Properties predicted by machine learning for possibly hypothetical materials.

Crystal; Space group; Method; Young's modulus E [GPa]
SrZrTiTaN4; R3m; ML-PBEsol; 361
GdAl2Si2; I4/mmm; ML-r²SCAN; 101
CaAcLaCu3; Pm; ML-r²SCAN; 38.2
SiNi3Ge2Ru3; C2/c; ML-r²SCAN; 228